Within ML-DFT (r2SCAN), Ca dissolved in Co at 850 K is found to have a GB segregation free energy of -1.46 eV.
Cl dissolved in Pd at 700 K was studied in ML-DFT (r2SCAN), where its GB segregation free energy equals -0.84 eV.
N in Co at 400 K was studied in ML-DFT (r2SCAN), where its GB segregation free energy equals -0.70 eV.
Within ML-DFT (r2SCAN), Tl in Cu at 500 K is found to have a GB segregation free energy of -0.75 eV.
Within ML-DFT (r2SCAN), Ti dissolved in Cu at 500 K is found to have a GB segregation free energy of -0.45 eV.
Within ML-DFT (r2SCAN), Ru in Au at 800 K is found to have a GB segregation free energy of -0.11 eV.
Within ML-DFT (r2SCAN), Se in Al at 500 K is found to have a GB segregation free energy of -0.92 eV.
Within ML-DFT (r2SCAN), La dissolved in Ni at 400 K is found to have a GB segregation free energy of -2.19 eV.
I dissolved in Ni at 550 K was studied in ML-DFT (r2SCAN), where its GB segregation free energy equals -1.33 eV.
Ba dissolved in Ag at 650 K was studied in ML-DFT (r2SCAN), where its GB segregation free energy equals -1.34 eV.
Mn dissolved in Pt at 750 K was studied in ML-DFT (r2SCAN), where its GB segregation free energy equals 0.09 eV.
Within ML-DFT (r2SCAN), In dissolved in Cu at 450 K is found to have a GB segregation free energy of -0.57 eV.